Rough figures, taken from calculations and perturbed at random.

Modelling F on O's site next to Li on Mg's site in MgO (Fm-3m) with approximate DFT-r2SCAN, one finds that the minimum computed energy of the pair at 4.7 Å relative to the pair at its shortest separation (total charge 0) is about 0.58 eV.
With exchange and correlation described by approximate r2SCAN (Ansatz, on a learned potential's structure, coarse mesh), the segregation energy per point defect for the Cu Σ3(112) GB with S substituting for Cu at the tight site in a 2× supercell is -0.99 eV.
Approximate DFT-r2SCAN | the P_Si-P_Si complex in sinoite (Si2N2O) (remark: some electrons of P_Si–P_Si(-4) may be the host's own; P_Si–P_Si(-4) may not be converged) | (-2/-4) level relative to the valence band maximum | about 5.18 eV
The entry for the trigonal Hf2N2S(01-11)/monoclinic ZrS3(001) heterojunction records the approximate r2SCAN+rVV10 with HSE06 band edges band offset CBM(Hf2N2S) − CBM(ZrS3) as 0.97 eV.
Turning to 1L-PdS2/1L-ZrSeS, the approximate r2SCAN+rVV10 with HSE06 band edges band offset CBM(PdS2) − CBM(ZrSeS) amounts to 0.36 eV.
Our approximate DFT-r2SCAN estimate of the metastable (+1/0) level relative to the valence band maximum for the point defect v_Sb in zinc-blende GaSb (remark: v_Sb can rearrange into a lower defect) is about -0.01 eV.
Note on v_Ag-mediated Sn_Ag diffusion in fcc Ag (Fm-3m): E_m (3D) with approximate DFT-r2SCAN is 0.89 eV.
Based on approximate r2SCAN+rVV10, the separation work for cubic NiAl(110) grown on tetragonal PrSF(001) (remark: this method failed a lab check: work of separation) is estimated at 0.9 J m-2.
Approximate r2SCAN+rVV10 with HSE06 band edges puts the band offset CBM(PtSTe) − CBM(ZrS2) for 1L-PtSTe/1L-ZrS2 (remark: unreliable, as it has next to no gap) at 0.95 eV.
For reference, the approximate DFT-r2SCAN vacancy–solute binding energy (positive values indicate attraction) for Mg migration by the vacancy mechanism in Ni (Fm-3m, fcc, on Ni's site, paired with a vacancy of Ni) is 0.2 eV.
Turning to Fddd SrN6(001) on Cmcm SnSe(010), the approximate r2SCAN+rVV10 with HSE06 band edges band offset VBM(SrN6) − VBM(SnSe) amounts to about -4.20 eV.
Method: approximate r2SCAN+rVV10 with HSE06 band edges; property: band offset VBM(MoTeS) − VBM(MoSeTe); structure: MoSeTe on MoTeS (remark: unreliable, as it has next to no gap; this method failed a lab check: barrier for holes); value: about -0.91 eV.
Approximate DFT-HSE06 predicts the pair binding energy for Fermi level at the host's own trapped hole's level (isolated defects minus complex) for the Si_Hf-W_Hf complex in ordered Hf0.5Zr0.5O2 (Pc, ordered alloy) to be about 0.25 eV.
Approximate DFT-HSE06 puts the E_m (3D) for La migration by the interstitial mechanism in ZnTe (F-43m, zinc-blende, charge +3) (remark: The r2SCAN search in the smaller supercell gave a path whose top lies 0.3 eV above this path's highest saddle in that same cell) at 0.6 eV.
